Approximate values: calculated results with some random noise added.

Q: What is the approximate DFT (r2SCAN) binding energy of the complex (Sr_Hf^- + Cu_i^2+ ⇌ (Sr_Hf–Cu_i)^+, isolated defects minus complex) for Sr on the Hf site neighboring an interstitial Cu atom in m-HfO2? A: about 1.4 eV.
The short answer is that the approximate hybrid DFT (HSE06) binding energy of the complex (EF at midgap, isolated defects minus complex) for La on the Hf site neighboring an interstitial H atom in ordered Hf0.5Zr0.5O2 (Pc, alloy with ordered site occupancy) is 0.29 eV.
The entry for Mg on In's site next to Zr on In's site in bixbyite In2O3 (Ia-3) (remark: the host may rearrange around Mg_In(+1)) records the approximate hybrid DFT (HSE06) binding energy of the complex (Fermi level at the host's own trapped hole's level, isolated defects minus complex) as -0.37 eV.
For the binding energy of the complex (EF at the VBM, isolated defects minus complex) for Li on the Mg site neighboring an O vacancy in rock-salt MgO, the approximate hybrid DFT (HSE06) value is about 0.67 eV.
For Sc on Zr's site next to Y on Zr's site in monoclinic ZrO2 (P21/c), the binding energy of the complex (Sc_Zr^- + Y_Zr^- ⇌ (Sc_Zr–Y_Zr)^2-, isolated defects minus complex) at the approximate hybrid DFT (HSE06) level of theory is about -0.24 eV.
If you need the binding energy of the complex (S_O^0 + Sn_Si^- ⇌ (S_O–Sn_Si)^-, isolated defects minus complex) for S on O's site next to Sn on Si's site in alpha-quartz SiO2 (P3221) (remark: the host may rearrange around S_O–Sn_Si(-1)), approximate DFT (r2SCAN) gives 1.4 eV.
Based on approximate PBE0, the binding energy of the complex (Al_Mg^+ + V_Mg^+ ⇌ (Al_Mg–V_Mg)^2+, isolated defects minus complex) for Al on the Mg site neighboring a Mg vacancy in B1 MgO is estimated at 0.03 eV.
